Formula, Method, Remark, Energy of formation [eV/atom]
Co53Ir34Ti13 amorphous alloy (at.%), ML-r²SCAN, a learned potential made the glass, -0.09